Surrogate-model predictions

| compound | method | remark | result |
|---|---|---|---|
| cubic ZrO2 (110) on a TlF (100) substrate | ML-estimated r2SCAN+rVV10 | - | ideal work of separation (W_sep) 0.68 J/m² |
| I-42d CuInS2(101) on Immm K2PtS2(001) | ML-estimated r2SCAN+rVV10 | - | ideal work of separation (W_sep) 0.33 J/m² |
| K2O (111) on a BaZnF4 (110) substrate | ML-estimated r2SCAN+rVV10 | - | ideal work of separation (W_sep) 0.63 J/m² |
| Ca (100) on a hexagonal Co (0001) substrate | ML-estimated r2SCAN+rVV10 | - | ideal work of separation (W_sep) 2.54 J/m² |
| NdOBr (001) on a Sr3Sn2O7 (100) substrate | ML-estimated r2SCAN+rVV10 | - | ideal work of separation (W_sep) 0.41 J/m² |
| PtSi (101) on a WC (10-11) substrate | ML-estimated r2SCAN+rVV10 | - | ideal work of separation (W_sep) 3.4 J/m² |
| CoAl (110) on a SnF3 (110) substrate | ML-estimated r2SCAN+rVV10 | this method failed a lab check: work of separation | ideal work of separation (W_sep) 1.82 J/m² |
| CoGa3 (001) on a Ti6O (0001) substrate | ML-estimated r2SCAN+rVV10 | - | ideal work of separation (W_sep) 3.84 J/m² |
| VNi3 (001) on a Co2FeSi (100) substrate | ML-estimated r2SCAN+rVV10 | - | ideal work of separation (W_sep) 5.23 J/m² |
| MgCO3 (10−14) with a Rh (111) overlayer | ML-estimated r2SCAN+rVV10 | this method failed a lab check: a work of adhesion's change between two substrates | separation work 0.64 J/m² |
| TiO2 (100) [P42/mnm] on a Ca2SnO4 (010) substrate | ML-estimated r2SCAN+rVV10 | - | ideal work of separation (W_sep) 0.79 J/m² |
| TiAl (110) on a MnSb (10-10) substrate | ML-estimated r2SCAN+rVV10 | - | ideal work of separation (W_sep) 2.16 J/m² |
| NiGe (001) on a Gd2BiO2 (101) substrate | ML-estimated r2SCAN+rVV10 | - | ideal work of separation (W_sep) 1.09 J/m² |
| Ru (0001) on a SnO2 (110) substrate | ML-estimated r2SCAN+rVV10 | this method failed a lab check: work of separation | ideal work of separation (W_sep) 1.95 J/m² |
| TbAs (100) on a VRh3 (100) substrate | ML-estimated r2SCAN+rVV10 | - | ideal work of separation (W_sep) 3.05 J/m² |
| MoP (10-11) on a FeSi (110) substrate | ML-estimated r2SCAN+rVV10 | this method failed a lab check: work of separation | ideal work of separation (W_sep) 3.55 J/m² |
| tetragonal YSi2 (001) on a cubic GaN (100) substrate | ML-estimated r2SCAN+rVV10 | this method failed a lab check: work of separation | ideal work of separation (W_sep) 3.49 J/m² |
| LuMg (100) on a CuTe (001) substrate | ML-estimated r2SCAN+rVV10 | - | ideal work of separation (W_sep) 2.22 J/m² |
| Fm-3m HoS(100) on P4/mmm NbRu(111) | ML-estimated r2SCAN+rVV10 | - | ideal work of separation (W_sep) 2.64 J/m² |
| LiGa (111) on a Cs2SnCl6 (111) substrate | ML-estimated r2SCAN+rVV10 | this method failed a lab check: work of separation | ideal work of separation (W_sep) 1.13 J/m² |
| Li (110) on an AuBr (001) substrate | ML-estimated r2SCAN+rVV10 | this method failed a lab check: work of separation | ideal work of separation (W_sep) 1.46 J/m² |
| TiRu (111) on a ZrSe3 (001) substrate | ML-estimated r2SCAN+rVV10 | this method failed a lab check: work of separation | ideal work of separation (W_sep) 2.33 J/m² |
| Ti2O (10-10) on a SnNb2O6 (001) substrate | ML-estimated r2SCAN+rVV10 | this method failed a lab check: work of separation | ideal work of separation (W_sep) 3.41 J/m² |
| CoAl2O4 (111) on a Ca2SnO4 (010) substrate | ML-estimated r2SCAN+rVV10 | - | ideal work of separation (W_sep) 1.93 J/m² |